ML estimates for real and hypothetical materials

We ran ML-DFT (r2SCAN) on BaAsO(BO3) (P63/m) and found that its averaged LO-phonon energy ELO is 43.5 meV.
We ran ML-DFT (r2SCAN) on CaAu2Sn6 (C2/m) and found that its estimated band-gap energy (incl. SOC) is 0.00 eV.
When AuTa2F12 (P-1) is calculated with ML-r2SCAN+rVV10 shifted to the HSE06 gap, the maximum theoretical PV efficiency for a 0.5-micrometer-thick absorber (direct absorption only) is 0.5 %.
We ran ML-r2SCAN+U on Cr3W2O10 (P42nm) and found that its mdh* is 5.9 mₑ.